About these data: all values are estimated by a machine-learned model of the named method and are neither calculated nor measured. Some random noise has been added.

For Na on Si's site next to interstitial Ni in zinc-blende SiGe (F-43m, an ordered alloy), the ML-estimated HSE binding energy Eb (positive means attraction) for neutral pair from neutral constituents is 1.97 eV.
When the CuAu(101)-on-rock salt-type NaF(001) interface carrying H at 0.60 monolayer coverage (remark: not checked against measurements) is treated with ML-estimated r²SCAN, the work of separation (relaxed, with the impurity staying on whichever surface gives the lower energy) is 0.1 J/m2.
Result for a vacant site bordered by one Sb and one Al in substitutional positions in diamond-cubic Ge (Fd-3m), ML-estimated HSE level, total complex binding energy (summed formation energies of the neutral constituents minus that of the neutral cluster): 2.80 eV.
The short answer is that the ML-estimated r²SCAN interfacial work of separation for AgMg(110) in contact with rutile-type IrO₂(100) across an interface containing 13.0 Ti atoms per square nanometre (remark: not checked against measurements) is 0.0 J/m2.
Checked the ML-estimated r²SCAN relaxed separation work for the Na(110)/TiSi₂(001) (C54 type) stack with N at 12.3 atoms per nm² between the layers (remark: not checked against measurements) and got about 1.0 J/m2.
The predicted complex binding energy for neutral defects (isolated defects minus complex) for interstitial C next to interstitial vanadium in rutile GeO2 (P42/mnm), using ML-estimated HSE, is 1.78 eV.
ML-estimated r²SCAN | NbPtSi on Ge(001) with an interstitial Ni atom at the interface (remark: an idealized interface) | segregation energy (minimum dopant energy over interface sites minus its energy within the semiconductor) | -1.9 eV
The ML-estimated r²SCAN data give the best-site segregation energy for S at an interstitial site at the interface between Hf₂Pd and Si(001) (remark: an idealized interface) as -3.36 eV.
The value we adopt for the ML-estimated HSE complex binding energy (neutral defects, positive means attraction) of Fe on N's site next to interstitial Pd in Si2N2O (Cmc21) is 4.0 eV.
[ML-estimated HSE] The defect-pair binding energy for an extra Mn atom on the monolayer trapped at the V_Mo defect in MoS₂ monolayer (remark: all defects neutral) is 6.5 eV.
Here the work of separation after relaxation for Y(0001) deposited over 7.8 atoms/nm² of Cl on α-MoB-type MoB(112) (remark: this method has passed no lab check, and failed one on pairs that react) is given by ML-estimated r²SCAN+rVV10 as 1.0 J/m2.
The table lists the ML-estimated HSE pair binding energy for neutral defects (positive means attraction) for Bi_Si–Ag_i in zinc-blende Si0.5Ge0.5 (compositionally ordered alloy) as 0.1 eV.
ML-estimated HSE puts the binding energy of the complex for neutral defects (isolated defects minus complex) for Nb on Si's site next to W on Si's site in diamond cubic Si (Fd-3m) at about 2.78 eV.
System: the Sn-on-Si substitution at the buried interface of ZrPt₃-covered Si(111) (remark: an idealized interface); functional: ML-estimated r²SCAN; segregation energy: -0.62 eV.
